The numbers that follow are not calculations or measurements: all are machine-learned estimates of what the specified method would give. Some random noise has been added.

Note on the rhodium(111)-on-α-cristobalite-structured silica(111) interface carrying chromium at a coverage of 0.59 ML (remark: not checked against measurements): relaxed interfacial work of separation with ML-predicted DFT (r2SCAN) is about 1.6 J m⁻².
Within the ML-predicted DFT (r2SCAN) approximation, the bulk-to-interface segregation energy for the tantalum disilicide/germanium(110) heterointerface hosting one selenium atom in place of a host Ge atom (remark: an idealized interface) takes the value -2.5 eV.
Checked the ML-predicted hybrid DFT (HSE06) binding energy (positive if they attract) (between neutral defects) for the H_i-Na_Ge complex in zinc-blende SiGe (chemically ordered alloy) and got about 2.6 eV.
[ML-predicted DFT (r2SCAN)] The segregation energy (minimum dopant energy over interface sites minus its energy within the semiconductor) for arsenic occupying one Si site at the buried interface of yttrium monosulfide-covered silicon(111) (remark: an idealized interface) is about -1.2 eV.
With ML-predicted hybrid DFT (HSE06), the E_b for neutral pair from neutral constituents (positive = bound) for Se on the Si site neighboring interstitial Na in zinc-blende Si0.5Ge0.5 (atomically ordered alloy) is 0.4 eV.
For the sodium–gold complex (NaGe–AuSi) in zinc-blende SiGe (ordered alloy), ML-predicted hybrid DFT (HSE06) gives the binding energy for neutral defects (isolated defects minus complex) as about 1.7 eV.
Here the binding energy (positive if they attract) (between neutral defects) for Ba on Sr's site next to Sb on O's site in tetragonal SrTiO3 (I4/mcm) is given by ML-predicted hybrid DFT (HSE06) as -0.19 eV.
For the bulk-to-interface segregation energy of substitutional indium on the Si site at an interface site in the amorphous SiO1.22N0.52/silicon(100) stack (remark: an idealized interface; a learned potential made the glass), ML-predicted DFT (r2SCAN) yields -0.44 eV.
Within ML-predicted DFT (r2SCAN), the relaxed work of separation (cost per unit area of detaching the film, with the impurity on the more favourable face) for the aluminum(111)-on-Hf-terminated hafnium diboride (0001) interface carrying 3.4 atoms of fluorine per square nanometre (remark: not checked against measurements) comes to 1.76 J m⁻².
In the case of an interstitial cobalt atom at the junction of Zr3Si2 and germanium(110) (remark: an idealized interface), the dopant segregation energy from ML-predicted DFT (r2SCAN) is -2.0 eV.
We consider the Zr<sub>i</sub>–V<sub>B</sub> center in h-BN, for which the ML-predicted hybrid DFT (HSE06) binding energy (positive if they attract) (between neutral defects) is 10.3 eV.
The table lists the ML-predicted hybrid DFT (HSE06) complex binding energy for neutral defects (positive if bound) for interstitial Mo next to interstitial Ru in 2H-MoS2 (P63/mmc) as about 0.98 eV.
ML-predicted DFT (r2SCAN) puts the work of separation (relaxed separated slabs minus the joined interface, per unit area, with the impurity on its preferred side) for the antimony(0001)/B-terminated zirconium diboride (0001) boundary decorated with manganese at 1 monolayer coverage (remark: not checked against measurements) at 1.5 J m⁻².
[ML-predicted DFT (r2SCAN)] The bulk-to-interface segregation energy for the carbon-on-Si substitution at the interface of zirconium on silicon(111) (remark: an idealized interface) is about -1.5 eV.
Density functional theory with ML-predicted DFT (r2SCAN) puts the interface segregation energy for one zinc atom in place of a host Ge atom at the interface of Pt2Ge (Fe2P type) on germanium(100) (remark: an idealized interface) at about -0.84 eV.
This section concerns the arsenic-barium pair (As_W–Ba_W) in 2H-tungsten(IV) sulfide (P6₃/mmc), whose Eb for neutral defects (positive if bound) in ML-predicted hybrid DFT (HSE06) is about 0.9 eV.
